Machine-learning estimates, not calculations

crystal, functional, remark, work of separation [J m⁻²]
B (10-11) [R-3m] on SrO (100) [Fm-3m], surrogate r2SCAN+rVV10, -, 1.6
TaO2 (100) [P42/mnm] on PrPt2 (111) [Fd-3m], surrogate r2SCAN+rVV10, -, 2.4
LuS (100) [Fm-3m] on Ba2ZnN2 (001) [I4/mmm], surrogate r2SCAN+rVV10, this method failed a lab check: work of separation, 0.66
TaNi2 (110) [I4/mmm] on AgGaS2 (110) [I-42d], surrogate r2SCAN+rVV10, this method failed a lab check: work of separation, 2.22
NdPt2 (100) [Fd-3m] on CoPt (001) [P4/mmm], surrogate r2SCAN+rVV10, -, 4.05
Bi (01-12) [R-3m] on Pt3Ge2 (100) [Pnma], surrogate r2SCAN+rVV10, -, 1.91
Hf(0001) on WO3(−101) (monoclinic tungsten trioxide structure), surrogate r2SCAN+rVV10, this method failed a lab check: a work of adhesion's change between two substrates, 2.36
TiC (100) [Fm-3m] on Mg2NF (001) [I41/amd], surrogate r2SCAN+rVV10, this method failed a lab check: work of separation, 2.15
TiAlN2 (110) [P4/mmm] [rock salt (100)] on CsF (100) [Fm-3m], surrogate r2SCAN+rVV10, this method failed a lab check: work of separation, 0.89
Mo3Ge (111) [Pm-3n] on Mo3Ga (100) [Pm-3n], surrogate r2SCAN+rVV10, -, 4.96
Mg (0001) [P63/mmc] on CuGaSe2 (101) [I-42d], surrogate r2SCAN+rVV10, this method failed a lab check: work of separation, 0.94
Zn (0001) in contact with ZrC (110) (rock salt structure), surrogate r2SCAN+rVV10, "this method has passed no lab check, and failed one on pairs that react", 2.94
LaSe (100) [Fm-3m] on MgO (100) [Fm-3m], surrogate r2SCAN+rVV10, this method failed a lab check: work of separation, 0.45
YSi (010) [Cmcm] on Hf5Al3N (10-11) [P63/mcm], surrogate r2SCAN+rVV10, -, 2.53
Fd-3m YNi2(110) on Pm-3m SmRh(100), surrogate r2SCAN+rVV10, -, 3.95
YPt2 (111) [Fd-3m] on ZrIr3 (111) [Pm-3m], surrogate r2SCAN+rVV10, -, 4.13